Throughout this document, values are a machine-learned model's estimates of what the named functional would produce, not calculations or measurements. Some random noise has been added.

ML-estimated HSE06 hybrid DFT | Pd on In's site next to interstitial Fe in bixbyite In2O3 (Ia-3) | binding energy (positive if they attract) (between neutral defects) | -0.1 eV
The ML-estimated HSE06 hybrid DFT prediction for the binding energy (positive if they attract) (between neutral defects) of Ba on In's site next to Mn on In's site in bixbyite In2O3 (Ia-3) is about 1.3 eV.
In this work, the Eb (positive = bound) for neutral defects for the Sn–Bi complex (SnLa–BiO) in rhombohedral perovskite AlLaO₃ at the ML-estimated HSE06 hybrid DFT level is about 5.3 eV.
This section concerns Ta on Ti's site next to interstitial Ti in rutile TiO2 (P42/mnm), whose binding energy (positive if they attract) (between neutral defects) in ML-estimated HSE06 hybrid DFT is about -0.53 eV.
Modelling the La_Sr-P_Sr associate in antiferrodistortive strontium titanate with ML-estimated HSE06 hybrid DFT, one finds that the E_b (isolated defects minus complex) for neutral pair from neutral constituents is 0.83 eV.
Entry for a vacancy of Ga next to Sb on Ga's site in zinc-blende GaP (F-43m): ML-estimated HSE06 hybrid DFT binding energy (positive if they attract) (between neutral defects) = about 3.1 eV.
Density functional theory with ML-estimated HSE06 hybrid DFT puts the binding energy for neutral defects (energy cost of separating the pair) for the (Mn_i + Si_N) complex in c-boron nitride at 4.6 eV.
Estimated pairing energy (neutral defects, positive = bound) for a defect pair of substitutional gold on the scandium site and a nickel interstitial defect in cubic Sc2O3 (Ia-3) (ML-estimated HSE06 hybrid DFT): 5.35 eV.
Method: ML-estimated HSE06 hybrid DFT; property: pairing energy for neutral defects (positive = bound); structure: a nearest-neighbor Ta_Ga–Fe_Ga pair in GaP; value: 0.85 eV.
The ML-estimated HSE06 hybrid DFT E_bind for neutral pair from neutral constituents (isolated defects minus complex) for a hafnium interstitial defect complexed with a sulfur interstitial defect in O4SiZr (I41/amd) is 6.19 eV.
The ML-estimated HSE06 hybrid DFT pair binding energy for neutral defects (isolated defects minus complex) for a complex of a beryllium substitutional on lanthanum and a rhenium substitutional on lanthanum in hexagonal lanthana (P-3m1, No. 164) is 1.3 eV.
